Machine-learning estimates for real and hypothetical materials (not first-principles results):

CuZn(110) on MoSi2(110) (molybdenum disilicide structure); ML-r2SCAN+rVV10; equilibrium interface separation deq 2.18 Å
La(001) on HfSiO4(101) (zircon structure); ML-r2SCAN+rVV10; equilibrium interface separation deq 2.15 Å
Zn(0001) on top of β-gallia-structured Al₂O₃(100); ML-r2SCAN+rVV10; equilibrium interface separation deq 3.07 Å
Mo(110) on Al-ended Ti2AlC(0001) (211 MAX structure); ML-r2SCAN+rVV10; equilibrium interface separation deq 2.18 Å
Cr(110) on top of LaGaO₃(010); ML-r2SCAN+rVV10; equilibrium interface separation deq 1.31 Å
Rh(001) on top of B-terminated ZrB₂(0001); ML-r2SCAN+rVV10; equilibrium interface separation deq 1.77 Å
CuAu(101) on TiAl-ended Ti3AlN(111) (antiperovskite structure); ML-r2SCAN+rVV10; equilibrium interface separation deq 2.10 Å
Sb(0001) on top of TiAl-terminated Ti₃AlN(111); ML-r2SCAN+rVV10; equilibrium interface separation deq 2.24 Å
Mg(0001) on top of TaN-terminated Ta₂N(11−21); ML-r2SCAN+rVV10; equilibrium interface separation deq 2.28 Å
Be(0001) on top of Y₂SiO₅(001); ML-r2SCAN+rVV10; equilibrium interface separation deq 2.12 Å
Ga(010) on top of PdCoO₂(01−12); ML-r2SCAN+rVV10; equilibrium interface separation deq 1.44 Å
Rh(111) on ReB2(10−10) (rhenium diboride structure); ML-r2SCAN+rVV10; equilibrium interface separation deq 1.92 Å
Re(0001) on top of Mg₂SiO₄(100); ML-r2SCAN+rVV10; equilibrium interface separation deq 2.32 Å
CuZn(110) on top of ZnAl₂O₄(001); ML-r2SCAN+rVV10; equilibrium interface separation deq 2.33 Å
Os(0001) on V-ended VB2(0001) (aluminium diboride structure); ML-r2SCAN+rVV10; equilibrium interface separation deq 2.17 Å
CoAl(110) on top of Li₃PO₄(110); ML-r2SCAN+rVV10; equilibrium interface separation deq 2.28 Å
Sr(111) on Ni2Si(210) (Co2Si structure); ML-r2SCAN+rVV10; equilibrium interface separation deq 2.14 Å
K(110) on Al-ended Ti2AlC(0001) (211 MAX structure); ML-r2SCAN+rVV10; equilibrium interface separation deq 2.99 Å
Na(110) on GaPO4(01−12) (berlinite structure); ML-r2SCAN+rVV10; equilibrium interface separation deq 1.11 Å
K(110) on top of Nb₂O₅(100); ML-r2SCAN+rVV10; equilibrium interface separation deq 1.58 Å
Na(110) on MoC(10−11) (tungsten carbide structure); ML-r2SCAN+rVV10; equilibrium interface separation deq 2.48 Å
Sn(100) on top of Pt-terminated PtCoO₂(0001); ML-r2SCAN+rVV10; equilibrium interface separation deq 2.18 Å
Ti(0001) on MgAl2O4(001) (spinel structure); ML-r2SCAN+rVV10; equilibrium interface separation deq 1.80 Å
Ag(001) on top of La₂SiO₅(−101); ML-r2SCAN+rVV10; equilibrium interface separation deq 2.09 Å
In(101) on top of LaPO₄(010); ML-r2SCAN+rVV10; equilibrium interface separation deq 2.39 Å
Ni(111) on top of β-gallia-structured Ga₂O₃(100); ML-r2SCAN+rVV10; equilibrium interface separation deq 2.15 Å
Re(0001) on top of LiF(110); ML-r2SCAN+rVV10; equilibrium interface separation deq 2.50 Å
Ag(111) on top of Si₂N₂O(010); ML-r2SCAN+rVV10; equilibrium interface separation deq 2.00 Å
Al(111) on SrMoO3(110) (cubic perovskite structure); ML-r2SCAN+rVV10; equilibrium interface separation deq 1.66 Å
Cr(110) on top of Mg-terminated KMgF₃(001); ML-r2SCAN+rVV10; equilibrium interface separation deq 2.34 Å
Cu3Au(111) on MoN-ended MoN(11−20) (δ-MoN structure); ML-r2SCAN+rVV10; equilibrium interface separation deq 2.11 Å
Cu(111) on top of YB-terminated YB₂(11−21); ML-r2SCAN+rVV10; equilibrium interface separation deq 1.53 Å